Compound	Symmetry	Case	Method	Remark	Result
CrAuO4	P2_1/m, #11	-	ML-r2SCAN+U	-	CBM effective mass 2.0 mₑ
Ge4SbP7N16	Pna2_1, #33	(110) surface	ML-r2SCAN+rVV10	-	ionization energy 5.5 eV
In0.25Al0.125Ga0.625As/CdSe (substrate: In0.3125Al0.6875P(001))	-	-	ML-HSE06 + SOC	this method failed a lab check	ΔEc (CdSe relative to In0.25Al0.125Ga0.625As) -0.6 eV
Ba4CdHgSe6	Cm	-	ML-r2SCAN+rVV10	-	estimated VBM–CBM gap 1.8 eV
Rh4Y5Se	I4/m, #87	-	ML-PBEsol + SOC	-	intrinsic resistivity at 300 K 24 μΩ-cm
NiCa8	I4/mmm	(301) surface	ML-r²SCAN	-	WF 2.9 eV
Pt6CrSb	P4/mmm, #123	-	ML-r²SCAN	-	compression modulus 222 GPa
AuBa5Sb3	P6_3/mcm, #193	neutral gold-site vacancy, Au-rich	ML-r2SCAN+rVV10	-	formation energy 0.6 eV